scandium manganese oxide ScMn$_2$O$_5$ [Pbam], 300 K; ML-r²SCAN+U; frequency ω at which the normalized cumulative κ$_L$ reaches 90%: 285 cm-1
MgCr$_2$TeO$_8$ [Cmmm], 300 K; ML-r²SCAN+U; frequency ω at which the normalized cumulative κ$_L$ reaches 90%: 252 cm-1
Au$_2$TeS [C222], 300 K; ML-r²SCAN+rVV10; frequency ω at which the normalized cumulative κ$_L$ reaches 90%: 72.2 cm-1
SrZr(AsO4)2 [I-4m2], at 300 K; ML-DFT (r2SCAN); frequency ω at which the normalized cumulative κ$_L$ reaches 90%: 192 cm-1
zinc tungsten nitride Zn$_3$WN$_4$ [C2/m], 300 K; ML-DFT (r2SCAN); frequency ω at which the normalized cumulative κ$_L$ reaches 90%: 129 cm-1
NdPO$_4$ [P2/c], 300 K; ML-DFT (r2SCAN); frequency ω at which the normalized cumulative κ$_L$ reaches 90%: 201 cm-1
KNd$_2$HO$_3$ [Immm], 300 K; ML-DFT (r2SCAN); frequency ω at which the normalized cumulative κ$_L$ reaches 90%: 179 cm-1
Cd$_2$InAgSe$_2$S$_2$ [P-6], 300 K; ML-DFT (r2SCAN); frequency ω at which the normalized cumulative κ$_L$ reaches 90%: 88 cm-1